Estimates, from a fitted model

# ML-estimated band gap [eV]; ML-estimated bulk modulus [gigapascals]; ML-estimated enthalpy of formation from the elements [eV atom⁻¹]; ML-estimated thermal conductivity k [W m⁻¹ K⁻¹]
CsHg2InSe4 [I-42m] = 1.84 20.6 -0.64 0.398
LiAl9PbO15 = 5.60 140 -3.2 4.30
RbNb₃(BO₃)₄ = 2.49 77 -2.7 3.29
Li₀.₉₈Na₀.₀₂MoS₂ = 0.98 86 -1.1 5.5
KRb₃Mo₂O₈ = 4.76 26.9 -2.2 1.38
TiBeP₃N₇ = 2.72 152 -0.9 9.3
Al5AuSe8 = 2.38 44.1 -0.9 1.32
AgBi₂Br₇ = 2.32 18.9 -0.69 0.295
Tl₀.₁₂Cs₂.₈₈LaCl₆ = 5.86 14.4 -2.4 0.53
ZnSe₀.₈₂O₀.₁₈ = 2.30 73 -1.0 3.83
La₂Ce₂Te₃Ge₂Se₇ = 1.20 50.0 -1.5 0.66
Al₀.₂Sc₀.₈CuO₂ = 3.70 157 -2.6 4.33
K₄MgSi₂Se₆ = 2.96 23.4 -1.2 0.74
Gd0.63Y1.37O3 = 5.43 140 -3.9 5.8
YTeCl = 2.14 29.0 -2.0 2.51
Li₃YBr₆ = 5.55 19.5 -2.0 0.73